SrCd2Ga2 (I4/mmm) | ML-r2SCAN meta-GGA | imaginary dielectric function ε2 (interband only) at 1 eV 14.2